Surrogate-model predictions

Q: What does surrogate HSE06 give for a Nb-on-Hf substitution adjacent to a N-on-O substitution in polar orthorhombic hafnium oxide (Pca2_1)?
A: The pair binding energy ((N_O–Nb_Hf)^2- formed from N_O^- + Nb_Hf^-, isolated defects minus complex) is -0.1 eV.

Q: What does ML-predicted HSE06 give for a Cd-on-Al substitution adjacent to a C-on-O substitution in corundum (alumina) (remark: shallow levels aren't counted)?
A: The ε(2−/−) − E_v is 4.62 eV.

Task: estimate the estimated HSE06 result for a Si-on-In substitution adjacent to a Li-on-In substitution in CuAu-type InGaAs2 (alloy in an ordered configuration) (remark: shallow levels aren't counted).
Answer: ε(−/0) − E_v 0 eV

Q: What does ML-HSE06 give for a Li-on-In substitution adjacent to a Br-on-O substitution in bixbyite indium oxide (remark: shallow levels aren't counted)?
A: The ε(+/3+) − E_v is 0.75 eV.

Task: estimate the surrogate HSE06 result for a vanadium interstitial adjacent to a Cu interstitial in wurtzite zinc oxide (remark: shallow levels aren't counted).
Answer: ε(3+/4+) − E_v 0.76 eV

Task: estimate the ML-predicted HSE06 result for As on O's site next to interstitial H in β-Ga2O3 (C2/m).
Answer: pair binding energy ((As_O–H_i)^4+ formed from As_O^3+ + H_i^+, isolated defects minus complex) -0.79 eV

Task: estimate the ML-predicted HSE06 result for a Zn-on-Al substitution adjacent to a Br-on-N substitution in wurtzite aluminum nitride (P6_3mc) (remark: shallow levels aren't counted).
Answer: ε(−/+) − E_v 4.85 eV

Q: What does ML-estimated HSE06 give for a Cl interstitial adjacent to a Cl interstitial in hexagonal germanium dioxide?
A: The pair binding energy (neutral pair from neutral constituents, isolated defects minus complex) is 1.91 eV.

Task: estimate the ML-predicted HSE06 result for a Te-on-O substitution adjacent to a Ca-on-Ti substitution in tetragonal strontium titanate (I4/mcm) (remark: shallow levels aren't counted).
Answer: E_c − ε(2+/4+) 2.36 eV

Q: What does surrogate HSE06 give for an O self-interstitial adjacent to an As-on-Y substitution in cubic yttrium oxide (Ia-3)?
A: The pair binding energy ((As_Y–O_i)^4- formed from As_Y^2- + O_i^2-, isolated defects minus complex) is -1.03 eV.

Q: What does ML-estimated HSE06 give for a N-on-O substitution adjacent to an As-on-In substitution in monoclinic IGZO (P2/m) (alloy in an ordered configuration) (remark: shallow levels aren't counted)?
A: The ε(2+/6+) − E_v is 0.65 eV.

Task: estimate the ML-HSE06 result for a Co interstitial adjacent to a Ti-on-Zr substitution in monoclinic zirconia (remark: shallow levels aren't counted).
Answer: ε(2−/−) − E_v 4.95 eV

Q: What does ML-HSE06 give for interstitial B (B_i) diffusion in hexagonal gallium nitride (P6_3mc) (wurtzite, charge state -1)?
A: The migration barrier is 1.77 eV.

Task: estimate the surrogate HSE06 result for a F interstitial adjacent to an As-on-O substitution in hexagonal lanthanum oxide (P-3m1) (remark: shallow levels aren't counted).
Answer: ε(0/2+) − E_v 2.34 eV

Task: estimate the estimated HSE06 result for a La-on-Ce substitution adjacent to an As-on-Ce substitution in cubic ceria.
Answer: pair binding energy ((As_Ce–La_Ce)^2+ formed from As_Ce^+ + La_Ce^+, isolated defects minus complex) 0.69 eV

Task: estimate the ML-predicted HSE06 result for a Mg-on-Si substitution adjacent to a Fe-on-Si substitution in alpha-quartz silica (remark: shallow levels aren't counted).
Answer: ε(2−/−) − E_v 3.51 eV

Q: What does surrogate HSE06 give for I on N's site next to Si on B's site in BN (F-43m) (remark: shallow levels aren't counted)?
A: The ε(+/3+) − E_v is 3.22 eV.

Q: What does ML-estimated HSE06 give for a Ti-on-Si substitution adjacent to a Ti-on-Si substitution in β-silicon nitride?
A: The pair binding energy ((Ti_Si–Ti_Si)^- formed from Ti_Si^- + Ti_Si^0, isolated defects minus complex) is 0.35 eV.

Q: What does surrogate HSE06 give for a Li-on-Si substitution adjacent to a B-on-C substitution in 3C-silicon carbide?
A: The pair binding energy (Fermi level at the conduction band minimum, isolated defects minus complex) is -0.46 eV.

Task: estimate the ML-predicted HSE06 result for interstitial S (S_i) diffusion in tetragonal zirconium silicate (I4_1/amd) (zircon-type, charge state -2).
Answer: migration barrier 0.39 eV

Task: estimate the estimated HSE06 result for interstitial Nb (Nb_i) diffusion in cubic YAG (Ia-3d) (garnet, charge state +2).
Answer: migration barrier 1.39 eV

Task: estimate the ML-estimated r2SCAN result for vacancy-mediated Pt diffusion on the Si sublattice in orthorhombic titanium disilicide (Fddd) (C54).
Answer: migration barrier 1.45 eV

Task: estimate the surrogate HSE06 result for a Be interstitial adjacent to substitutional Al in diamond-cubic germanium (Fd-3m).
Answer: pair binding energy ((Al_Ge–Be_i)^- formed from Al_Ge^- + Be_i^0, isolated defects minus complex) 0.32 eV

Q: What does ML-estimated r2SCAN give for interstitial Ge (Ge_i) diffusion in cubic cadmium telluride (F-43m) (zinc-blende, charge state +4)?
A: The migration barrier is 1.25 eV.